* Ca16Mg19Pt7Au7 in #38: ML-r²SCAN intraband plasma frequency 3.34 eV